Estimated by a model fitted to DFT

Y2O3 in Ia-3, Te migration by the interstitial mechanism, bixbyite, charge 0
functional: ML-predicted r²SCAN
migration barrier: 1.08 eV

MgO in Fm-3m, C migration by the interstitial mechanism, rock-salt, charge +2
functional: surrogate r²SCAN
migration barrier: 2.28 eV

diamond-cubic C in Fd$\bar{3}$m, interstitial As (As$_\text{i}$) diffusion, -1 charge state
functional: ML-predicted r²SCAN
migration barrier: 4.83 eV

polar orthorhombic HfO$_2$ in Pca2$_1$, diffusion of the P$_\text{O}$-V$_\text{O}$ complex, -1 charge state
functional: estimated r²SCAN
migration barrier: 2.92 eV

diamond-cubic Si in Fd$\bar{3}$m, interstitial W (W$_\text{i}$) diffusion, neutral
functional: ML-r²SCAN
migration barrier: 1.97 eV

SnO in P4/nmm, Pd migration by the interstitial mechanism, tetragonal, charge 0
functional: ML-HSE06
migration barrier: 0.73 eV

anatase O$_2$Ti in I4$_1$/amd, interstitial Cr (Cr$_\text{i}$) diffusion, +6 charge state
functional: estimated r²SCAN
migration barrier: 1.74 eV

zinc blende TeZn in F$\bar{4}$3m, interstitial Y (Y$_\text{i}$) diffusion, +3 charge state
functional: ML-estimated HSE06
migration barrier: 1.31 eV

3C-CSi in F$\bar{4}$3m, diffusion of the K$_\text{Si}$-V$_\text{Si}$ complex, +1 charge state
functional: surrogate r²SCAN
migration barrier: 5.39 eV

wurtzite BeO in P6$_3$mc, diffusion of the F$_\text{O}$-V$_\text{O}$ complex, +3 charge state
functional: ML-predicted r²SCAN
migration barrier: 2 eV

InP in F-43m, W migration by the interstitial mechanism, zinc-blende, charge +4
functional: ML-r²SCAN
migration barrier: 1.98 eV

zinc blende GaSb in F$\bar{4}$3m, diffusion of the Zr$_\text{Ga}$-V$_\text{Ga}$ complex, -1 charge state
functional: ML-r²SCAN
migration barrier: 1.88 eV

CaF2 in Fm-3m, Ge migration by the interstitial mechanism, fluorite-type, charge +4
functional: ML-r²SCAN
migration barrier: 2.44 eV

YOF in R-3m, vanadium migration by the interstitial mechanism, rhombohedral, charge +2
functional: estimated r²SCAN
migration barrier: 1.94 eV

Au in Fm-3m, Mo migration by the vacancy mechanism, fcc, on Au's site, paired with a vacancy of Au
functional: ML-predicted r²SCAN
migration barrier: 1.04 eV

ZrO2 in P42/nmc, Ge migration by the vacancy mechanism, tetragonal, on Zr's site, paired with a vacancy of Zr, charge -4
functional: ML-estimated r²SCAN
migration barrier: 2.79 eV

α-quartz O$_2$Si in P3$_2$21, interstitial Bi (Bi$_\text{i}$) diffusion, +3 charge state
functional: estimated r²SCAN
migration barrier: 0.65 eV

bulk 2H-S$_2$W in P6$_3$/mmc, interstitial Br (Br$_\text{i}$) diffusion, -1 charge state
functional: surrogate r²SCAN
migration barrier: 1.04 eV

zinc blende BN in F$\bar{4}$3m, diffusion of the Ca$_\text{B}$-V$_\text{B}$ complex, -4 charge state
functional: surrogate HSE06
migration barrier: 3.47 eV

fcc Al in Fm$\bar{3}$m, diffusion of the Ga$_\text{Al}$-V$_\text{Al}$ complex
functional: surrogate r²SCAN
migration barrier: 0.88 eV

zircon-type HfO$_4$Si in I4$_1$/amd, interstitial Ru (Ru$_\text{i}$) diffusion, +4 charge state
functional: ML-predicted r²SCAN
migration barrier: 1.67 eV

orthorhombic F$_3$Y in Pnma, interstitial Co (Co$_\text{i}$) diffusion, +1 charge state
functional: surrogate HSE06
migration barrier: 1.32 eV

CdTe in F-43m, Si migration by the vacancy mechanism, zinc-blende, on Cd's site, paired with a vacancy of Cd, charge 0
functional: ML-predicted HSE06
migration barrier: 1.98 eV

cuprite Cu$_2$O in Pn$\bar{3}$m, interstitial W (W$_\text{i}$) diffusion, +6 charge state
functional: ML-predicted r²SCAN
migration barrier: 1.57 eV

C54 Si$_2$Ti in Fddd, diffusion of the Mn$_\text{Si}$-V$_\text{Si}$ complex
functional: surrogate r²SCAN
migration barrier: 1.3 eV

bixbyite In$_2$O$_3$ in Ia$\bar{3}$, interstitial W (W$_\text{i}$) diffusion, +2 charge state
functional: surrogate HSE06
migration barrier: 1.74 eV

Y3Al5O12 in Ia-3d, Nb migration by the interstitial mechanism, garnet, charge +2
functional: ML-predicted HSE06
migration barrier: 1.27 eV

GeO2 in P3121, Lu migration by the interstitial mechanism, α-quartz, charge +3
functional: ML-estimated r²SCAN
migration barrier: 0.62 eV

LaAlO3 in R-3c, Sb migration by the interstitial mechanism, rhombohedral, charge +3
functional: ML-HSE06
migration barrier: 1.77 eV

ordered ferroelectric Hf$_{0.5}$Zr$_{0.5}$O$_2$ in Pc, interstitial Mn (Mn$_\text{i}$) diffusion, neutral
functional: estimated HSE06
migration barrier: 1.54 eV

bulk 2H-Se$_2$W in P6$_3$/mmc, interstitial Ti (Ti$_\text{i}$) diffusion, +1 charge state
functional: surrogate r²SCAN
migration barrier: 1.65 eV

ZnSe in F-43m, La migration by the interstitial mechanism, zinc-blende, charge +3
functional: ML-predicted r²SCAN
migration barrier: 1.32 eV